Values estimated by a neural network for known or invented materials (not first-principles results)

We ran ML-r2SCAN+U on Ca₅Zn₂CoMn₂O₁₀ [P1] and found that its formation energy per atom is -2.46 eV/atom.
When the (120) Pd₁₃S₂ surface [P1̄] is calculated with an ML model of the study of adsorption in HSE06+D4 (starting from r2SCAN+rVV10's structures), the sulfur adsorption energy E_ads at the HSE06-D4 level is -1.82 eV.
When the Zn₂SnO₄(100) [spinel (110)]/AgGaSe₂(101) interface is calculated with ML-r2SCAN+rVV10 (remark: this method failed a lab check), the work of separation W_sep is 1.06 J m⁻².
When V_O migration in Cu₂HgBeO₅ [C2/m] (ion charge: -2, path: the easiest) is calculated with ML-r2SCAN+U on a learned potential's paths, the migration barrier Em is 1.00 eV.